Compound & Method & Remark & E [GPa] \\
\hline
a-La0.49Si0.41Mg0.1O1.66 & ML-r²SCAN+rVV10 & a learned potential made the glass & 81 \\